Surrogate-model predictions

With ML-HSE06, we obtain for a nearest-neighbor pair of a Mg_Al substitution and an I atom occupying an O site in α-Al2O3 (remark: shallow levels aren't counted) a depth of the +4/+2 level below the CBM of 7.72 eV.
Calculations on the Si_N-Y_Si complex in β-Si3N4 with ML-predicted HSE06 yield a binding energy in the neutral charge state of 3.59 eV.
With ML-predicted HSE06, we obtain for a single Cu interstitial as a nearest neighbour of Re substituting for Si in diamond cubic Si in Fd-3m (remark: shallow levels aren't counted) a transition level above valence band (+2/+1) of 0.53 eV.
With ML-predicted HSE06, we obtain for the Sc_Hf-Ni_i complex in monoclinic HfO2 in P21/c (remark: shallow levels aren't counted) a +1/0 thermodynamic level below the CBM of 3.16 eV.
Calculations on As on O's site next to Ti on Hf's site in HfZrO4 in Pc (an ordered alloy) with surrogate HSE06 yield a binding energy (positive if they attract) (As_O(-1) + Ti_Hf(0) → As_O–Ti_Hf(-1)) of 0.72 eV.
Calculations on Sn migration by the vacancy mechanism in NiSi in Pnma (orthorhombic, on Si's site, paired with a vacancy of Si) with surrogate r2SCAN yield an activation energy for migration of 1.87 eV.
Calculations on the first-neighbour pair formed by a single F atom replacing O and Cd substituting for Sn in rutile SnO2 with ML-HSE06 yield a reaction energy gain for Cd_Sn(0) + F_O(+1) → Cd_Sn–F_O(+1) of 0.71 eV.
With ML-HSE06, we obtain for a nearest-neighbor pair of a Co_i interstitial and a Ge_Zr substitution in monoclinic ZrO2 a binding energy of the complex formed via Ge_Zr(-2) + Co_i(-1) → Ge_Zr–Co_i(-3) of 0.35 eV.
With ML-predicted HSE06, we obtain for the nearest-neighbour configuration of substitutional Nb on the Zn site and the Zn interstitial in wurtzite ZnO in P63mc a binding energy (positive if they attract) (Nb_Zn(+2) + Zn_i(+2) → Nb_Zn–Zn_i(+4)) of -1.57 eV.
With ML-HSE06, we obtain for selenium substituting for oxygen next to an extra, interstitial lithium atom in α-quartz SiO2 (remark: shallow levels aren't counted) a +3/+1 charge-state transition energy above the VBM of 0.15 eV.
With ML-HSE06, we obtain for a complex of the Ti-on-Zn substitution and the H interstitial at nearest-neighbour separation in zinc-blende ZnTe (remark: shallow levels aren't counted) a transition level above valence band (+2/+1) of 0.19 eV.
Calculations on a F_O substitution paired with P substituting for La in hexagonal La2O3 with ML-predicted HSE06 (remark: shallow levels aren't counted) yield a transition level above valence band (+3/+1) of 3.69 eV.
Calculations on substitutional Ba on the Sn sublattice paired with a N_O substitution in litharge-type SnO with surrogate HSE06 yield a binding energy (positive if they attract) (Ba_Sn(0) + N_O(-1) + h⁺ → Ba_Sn–N_O(0)) of 0.16 eV.
Calculations on Mn on Ga's site next to Mn on Ga's site in wurtzite GaN with surrogate HSE06 (remark: shallow levels aren't counted) yield a thermodynamic charge transition level (+2/+1) from the valence band of 0.47 eV.
Calculations on a complex of Br substituting for O and Zn substituting for In in bixbyite In2O3 with ML-estimated HSE06 yield an association energy for Br_O(+1) + Zn_In(-1) → Br_O–Zn_In(0) of 1.13 eV.
Calculations on a vacancy of As next to interstitial Fe in zinc-blende GaAs with ML-estimated HSE06 yield a binding energy (Fermi level at the conduction band's bottom) of 1.22 eV.
With ML-HSE06, we obtain for substitutional O on the C site in the first coordination shell of a single Cr atom replacing C in diamond a pair binding energy at total charge -2 of 5.04 eV.
With estimated r2SCAN, we obtain for the interstitial P atom with charge +5 in wurtzite AlN an activation energy for migration of 3 eV.
Calculations on the first-neighbour pair formed by Sn on the Mg sublattice and an extra F atom between lattice sites in MgO in Fm-3m with ML-HSE06 yield an energy gain upon Sn_Mg(+2) + F_i(0) → Sn_Mg–F_i(+2) of -0.01 eV.
Calculations on Cd occupying one Ca site and the Ti-on-Ca substitution side by side in fluorite CaF2 with estimated HSE06 yield a neutral binding energy of 0.31 eV.
With ML-estimated HSE06, we obtain for a nearest-neighbor pair of a Li_i interstitial and Sb substituting for Ge in SiGe, ordered as zinc blende (the real alloy is random) a binding energy of the neutral pair of 0.09 eV.
Calculations on the Te_O-Zn_Ga pair in beta-Ga2O3 in C2/m with estimated HSE06 yield a neutral binding energy of 1.44 eV.
Calculations on Pt_int [+2] in MoS2 in P63/mmc (bulk 2H) with estimated r2SCAN yield a migration barrier of 1.16 eV.
With ML-predicted HSE06, we obtain for the first-neighbour pair formed by Cl occupying one As site and C occupying one As site in zinc-blende AlAs a pair binding energy at total charge -1 of 0.22 eV.
With ML-r2SCAN, we obtain for Hf on interstitial sites with charge +1 in Ge (diamond-cubic) a migration energy of 1.77 eV.
Calculations on the Li_Ge-C_i pair in rutile GeO2 with ML-HSE06 (remark: shallow levels aren't counted) yield a transition level above valence band (+1/-1) of 2.09 eV.
With ML-HSE06, we obtain for the 1NN complex of As on the B sublattice with an interstitial Na atom in cubic BAs in F-43m (remark: shallow levels aren't counted) a +3/+2 thermodynamic level (from VBM) of 0.2 eV.
With ML-estimated r2SCAN, we obtain for Te_O–V_O pair in charge state +2 in hafnon, HfSiO4 an energy barrier for diffusion (excluding formation) of 3.43 eV.
Calculations on In_C + V_C complex carrying total charge 0 in 4H-SiC with ML-estimated r2SCAN yield an activation energy for migration of 5.73 eV.
With estimated HSE06, we obtain for the nearest-neighbour configuration of the Si-on-S substitution and one Ni atom in an interstitial position in sphalerite (ZnS) an equilibrium binding energy at the valence band's top of 0.15 eV.
Calculations on substitutional Zr on the Si sublattice diffusing with a Si vacancy in fluorite-type CoSi2 with ML-predicted r2SCAN yield a migration barrier of 2.09 eV.
With estimated HSE06, we obtain for substitutional Mo on the B sublattice beside Mo in place of one B atom in cubic BN a binding energy when E_F lies at the valence band's top of -3.78 eV.